Surrogate-model predictions

Within surrogate r2SCAN+rVV10, a Na2S(111)/BaAl2O4(0001) junction is found to have a work of interfacial separation of 1.17 J/m2. Within surrogate r2SCAN+rVV10, a Zr5Si3(10-10)/Hf3Al3C5(0001) junction is found to have a work of interfacial separation of 3.01 J/m2.